* amorphous SiO2/HfO2 stack with an oxide layer whose cations are 75% aluminum and 25% lanthanum: ML-DFT (r2SCAN) (remark: a learned potential made the glass; this method failed a lab check; the HfO2 is largely crystalline) threshold shift -0.162 V
* amorphous SiO2/HfO2 stack with an oxide layer whose cations are 75% lithium and 25% europium: ML-DFT (r2SCAN) (remark: a learned potential made the glass; this method failed a lab check; the HfO2 is largely crystalline) threshold shift -0.770 V
* amorphous SiO2/HfO2 stack with an oxide layer whose cations are 75% europium and 25% barium: ML-DFT (r2SCAN) (remark: a learned potential made the glass; this method failed a lab check; the HfO2 is largely crystalline) threshold shift -0.707 V
* amorphous SiO2/HfO2 stack with an oxide layer whose cations are 75% tungsten and 25% beryllium: ML-DFT (r2SCAN) (remark: a learned potential made the glass; this method failed a lab check; the HfO2 is largely crystalline) threshold shift -0.082 V
* SiO2/HfO2 (amorphous, dipole layer: Na oxide): ML-DFT (r2SCAN) (remark: a learned potential made the glass; this method failed a lab check; the HfO2 is largely crystalline) threshold shift -1.634 V
* amorphous SiO2/HfO2 stack with an oxide layer whose cations are 75% actinium and 25% gallium: ML-DFT (r2SCAN) (remark: a learned potential made the glass; this method failed a lab check; the HfO2 is largely crystalline) threshold shift -0.498 V
* amorphous SiO2/HfO2 stack with an oxide layer whose cations are 50% magnesium and 50% strontium: ML-DFT (r2SCAN) (remark: a learned potential made the glass; this method failed a lab check; the HfO2 is largely crystalline) threshold shift -0.820 V
* amorphous SiO2/HfO2 stack with an oxide layer whose cations are 50% cerium and 50% tellurium: ML-DFT (r2SCAN) (remark: a learned potential made the glass; this method failed a lab check; the HfO2 is largely crystalline) threshold shift -0.630 V
* amorphous SiO2/HfO2 stack with an oxide layer whose cations are 75% beryllium and 25% barium: ML-DFT (r2SCAN) (remark: a learned potential made the glass; this method failed a lab check; the HfO2 is largely crystalline) threshold shift -0.417 V
* amorphous SiO2/HfO2 with a dipole layer of Ga oxide (3.6×10¹⁴ cations/cm²): ML-DFT (r2SCAN) (remark: a learned potential made the glass; this method failed a lab check; the HfO2 is largely crystalline) threshold shift 0.134 V
* amorphous SiO2/HfO2 stack with an oxide layer whose cations are 75% protactinium and 25% vanadium: ML-DFT (r2SCAN) (remark: a learned potential made the glass; this method failed a lab check; the HfO2 is largely crystalline) threshold shift -0.258 V
* amorphous SiO2/HfO2 stack with an oxide layer whose cations are 75% beryllium and 25% bismuth: ML-DFT (r2SCAN) (remark: a learned potential made the glass; this method failed a lab check; the HfO2 is largely crystalline) threshold shift -0.177 V
* amorphous SiO2/HfO2 stack with an oxide layer whose cations are 75% technetium and 25% titanium: ML-DFT (r2SCAN) (remark: a learned potential made the glass; this method failed a lab check; the HfO2 is largely crystalline) threshold shift -0.175 V
* amorphous SiO2/HfO2 stack with an oxide layer whose cations are 75% tin and 25% technetium: ML-DFT (r2SCAN) (remark: a learned potential made the glass; this method failed a lab check; the HfO2 is largely crystalline) threshold shift -0.068 V
* amorphous SiO2/HfO2 with an oxide layer of 75% Ta and 25% Be: ML-DFT (r2SCAN) (remark: a learned potential made the glass; this method failed a lab check; the HfO2 is largely crystalline) threshold shift -0.067 V
* amorphous SiO2/HfO2 with an oxide layer of 75% Ce and 25% Ti: ML-DFT (r2SCAN) (remark: a learned potential made the glass; this method failed a lab check; the HfO2 is largely crystalline) threshold shift -0.449 V